Estimates for ideal, clean interfaces

Task: estimate the surrogate r2SCAN+rVV10 result for I41md NbAs(001) on P-3m1 MgBr2(0001) (remark: this method failed a lab check: work of separation).
Answer: work of separation 0.69 J/m²

Task: estimate the surrogate r2SCAN+rVV10 result for the K$_{2}$PdCl$_{4}$(100) [P4/mmm]/NdOCl(001) [P4/nmm] interface.
Answer: work of separation 0.15 J/m²

Task: estimate the surrogate r2SCAN+rVV10 result for the Pr(0001) [P6$_{3}$/mmc]/Nb$_{2}$O$_{5}$(100) [C2/c] interface (remark: this method failed a lab check: work of separation).
Answer: work of separation 2.28 J/m²

Q: What does surrogate r2SCAN+rVV10 give for the Nb$_{2}$Se(001) [C2/m]/Mg(0001) [P6$_{3}$/mmc] interface?
A: The work of separation is 1 J/m².

Task: estimate the surrogate r2SCAN+rVV10 result for the CuBSe$_{2}$(110) [I$\bar{4}$2d]/AgCoO$_{2}$(0001) [P6$_{3}$/mmc] interface.
Answer: work of separation 1.25 J/m²

Task: estimate the surrogate r2SCAN+rVV10 result for the MgCN$_{2}$(01$\bar{1}$2) [R$\bar{3}$m]/SrY$_{2}$O$_{4}$(001) [Pnma] interface.
Answer: work of separation 1.12 J/m²

Q: What does surrogate r2SCAN+rVV10 give for the Pd(100) [Fm$\bar{3}$m]/Cu(110) [Fm$\bar{3}$m] interface?
A: The work of separation is 3.6 J/m².

Q: What does surrogate r2SCAN+rVV10 give for the SiO$_{2}$(101) [I$\bar{4}$2d]/SeO$_{2}$(100) [P4$_{2}$/mbc] interface?
A: The work of separation is 1.27 J/m².